Surrogate-model predictions

Calculations on the nearest-neighbour pair of Mg at a site normally held by In and Ga substituting for P in zinc-blende InP [F-43m] with ML-estimated HSE06 (remark: shallow levels aren't counted) yield a CBM-referenced depth of ε(-1/-2) of 0.06 eV.
Calculations on a tin dopant on a gallium site adjacent to the vanadium interstitial in InGaZnO₄ [P2/m, No. 10] (ordered alloy structure) with ML-estimated HSE06 hybrid DFT (remark: shallow levels aren't counted) yield a transition level below conduction band (+3/+2) of 0.92 eV.
With ML-HSE06, we obtain for I on O's site next to interstitial Fe in monoclinic ZrO2 (remark: shallow levels aren't counted) a depth of the +3/+2 level below the CBM of 3.04 eV.
Calculations on the F_S substitutional defect immediately neighbouring substitutional N on the S site in zinc-blende ZnS with surrogate HSE06 (remark: shallow levels aren't counted) yield a CBM-referenced depth of ε(0/-2) of 0.23 eV.
Calculations on Sr substituting for Al in the first coordination shell of N occupying one O site in θ-Al2O3 with ML-HSE06 (remark: shallow levels aren't counted) yield a transition level below conduction band (+4/+3) of 6.29 eV.
With surrogate HSE06, we obtain for an extra, interstitial Be atom next to a Na_i interstitial in Hf0.5Zr0.5O2 in hafnia's polar orthorhombic form, with Hf and Zr in alternate (001) planes (remark: shallow levels aren't counted) a transition level below conduction band (-1/-2) of 0.17 eV.
Calculations on a La atom occupying a Hf site paired with interstitial Fe in monoclinic HfO2 with estimated HSE06 (remark: shallow levels aren't counted) yield a transition level below conduction band (+3/+2) of 4.67 eV.
With ML-estimated HSE06, we obtain for Cl on O's site next to Cl on O's site in cubic Y2O3 (remark: shallow levels aren't counted) a transition level below conduction band (+1/0) of 0.82 eV.
Calculations on one Mo atom in place of a host Ga atom next to an extra Li atom between lattice sites in zinc-blende GaAs with ML-HSE06 (remark: shallow levels aren't counted) yield a ε(+2/+1) measured down from the conduction band edge of 0.93 eV.
With ML-HSE06, we obtain for an interstitial Cu atom and the Ni_i defect on neighbouring sites in diamond (remark: shallow levels aren't counted) a charge transition level (-1/-2) below the conduction band minimum of 0.12 eV.
Calculations on Ge occupying one La site adjacent to a single Fe atom replacing Al in rhombohedral LaAlO3 [R-3c] with estimated HSE06 (remark: shallow levels aren't counted) yield a distance of the -2/-4 level below the conduction band of 0.28 eV.
With estimated HSE06, we obtain for an extra F atom between lattice sites paired with Be on the Ga sublattice at nearest-neighbour distance in monoclinic Ga2O3 (remark: shallow levels aren't counted) a 0/-1 level below the conduction band minimum of 2.61 eV.
Calculations on a single Cu interstitial and a single Ni atom replacing Ce side by side in ceria (CeO2) [Fm-3m] with ML-predicted HSE06 (remark: shallow levels aren't counted) yield a transition level below conduction band (-1/-2) of 0.35 eV.
Calculations on a N_O substitution beside Al replacing a Si atom in α-quartz SiO2 [P3221] with ML-HSE06 (remark: shallow levels aren't counted) yield a transition level below conduction band (+1/0) of 6.08 eV.
Calculations on a vacancy of O next to interstitial K in HfSiO4 [I41/amd] with estimated HSE06 (remark: shallow levels aren't counted) yield a distance of the -2/-3 level below the conduction band of 0.48 eV.
With ML-estimated HSE06, we obtain for interstitial carbon next to a sodium atom at an interstitial site in molybdenite (MoS2) [P63/mmc] (remark: shallow levels aren't counted) an energy of the +2/+1 transition below the conduction band bottom of 1.15 eV.
Calculations on the Fe_Sc-K_i pair in bixbyite Sc2O3 with estimated HSE06 (remark: shallow levels aren't counted) yield a +2/+1 thermodynamic level below the CBM of 4.99 eV.
With ML-predicted HSE06, we obtain for Te on O's site next to W on Cu's site in cuprite Cu2O (remark: shallow levels aren't counted) a 0/-1 level below the conduction band minimum of 0.07 eV.
Calculations on interstitial O beside Y replacing a Ca atom in alpha-CaF2 with ML-predicted HSE06 (remark: shallow levels aren't counted) yield a 0/-1 level below the conduction band minimum of 5.21 eV.
Calculations on the I_N-V_N pair in α-GaN with ML-HSE06 (remark: shallow levels aren't counted) yield an energy of the +1/0 transition below the conduction band bottom of 0.13 eV.
With surrogate hybrid DFT (HSE06), we obtain for interstitial H paired with interstitial vanadium in Si (remark: shallow levels aren't counted) a charge-state transition level (+1/0) under the CBM of 0.49 eV.
Calculations on Li on Ti's site next to interstitial Be in rutile (TiO2) with estimated HSE06 (remark: shallow levels aren't counted) yield a transition level below conduction band (+1/-1) of 2.65 eV.
Calculations on Ta replacing a La atom beside Ca on the La site in hexagonal La2O3 with ML-HSE06 (remark: shallow levels aren't counted) yield a +1/0 level below the conduction band minimum of 0.8 eV.
Calculations on the Cl_O-O_i complex in rutile SnO2 with surrogate HSE06 (remark: shallow levels aren't counted) yield a transition level below conduction band (+1/-1) of 0.93 eV.
With ML-estimated HSE06, we obtain for Ga in place of one Zr atom paired with Mg substituting for Si in ZrSiO4 [I41/amd] (remark: shallow levels aren't counted) a +2/+1 thermodynamic level below the CBM of 6.43 eV.
With ML-estimated HSE06, we obtain for Te on the N sublattice and an extra Al atom between lattice sites on neighbouring sites in w-AlN (remark: shallow levels aren't counted) a distance of the +4/+2 level below the conduction band of 2.71 eV.
With ML-HSE06, we obtain for a B_Ti substitution paired with an extra, interstitial lithium atom in tetragonal SrTiO3 (remark: shallow levels aren't counted) a transition level below conduction band (+1/0) of 2.75 eV.
Calculations on S on Te's site next to a vacancy of Cd in zinc-blende CdTe with ML-predicted HSE06 (remark: shallow levels aren't counted) yield a CBM-referenced depth of ε(0/-2) of 0.93 eV.
With ML-HSE06, we obtain for substitutional arsenic on the carbon sublattice beside an aluminum atom occupying a carbon site in 4H-SiC (remark: shallow levels aren't counted) a CBM-referenced depth of ε(+2/+1) of 2.56 eV.
Calculations on the Mo_Ga-V_Ga complex in zinc-blende GaP with estimated HSE06 (remark: shallow levels aren't counted) yield a depth of the +1/0 level below the CBM of 2.05 eV.
With ML-predicted HSE06, we obtain for the P_O-V_O pair in rock-salt MgO (remark: shallow levels aren't counted) a charge transition level (0/-1) below the conduction band minimum of 2.09 eV.